ML-DFT-r2SCAN predicts that an isolated Rh impurity in elemental ruthenium (Im3̄m, cubic) has a heat of solution from its element of 0.03 eV.
ML-DFT-r2SCAN gives a dilute Nb solute in Ni (Im-3m) a heat of solution from its element of -0.59 eV.
ML-DFT-r2SCAN gives an isolated Ga impurity in palladium a heat of solution from its element of -2.02 eV.
ML-DFT-r2SCAN predicts that an isolated Mn impurity in iridium (Fm3̄m, cubic) has a heat of solution from its element of -0.92 eV.
ML-DFT-r2SCAN predicts that a dilute Mn solute in Zn (Im-3m) has a heat of solution from its element of -0.06 eV.
ML-r2SCAN+rVV10 gives an isolated La impurity in strontium (R3̄m, rhombohedral) a heat of solution from its element of 0.64 eV.
ML-DFT-r2SCAN gives an isolated Sr impurity in titanium (P6₃/mmc, hexagonal) a heat of solution from its element of 3.34 eV.
ML-r2SCAN+rVV10 gives an isolated V impurity in elemental antimony (R3̄m, rhombohedral) a heat of solution from its element of 1.04 eV.